Q: What does ML-r2SCAN give for CaIr2Zn5 [Immm, orthorhombic]?
A: The unscreened plasma frequency is 4.63 eV.

Q: What does ML-r2SCAN give for an Al3Cu gate on a-HfSiO4 (remark: a learned potential made the glass; this method failed a lab check)?
A: The effective workfunction Φ_eff is 3.90 eV.